tetragonal Zr9Ti13NbBN7 [No. 139] by ML-r²SCAN => electrical resistivity at 300 K 67 μΩ cm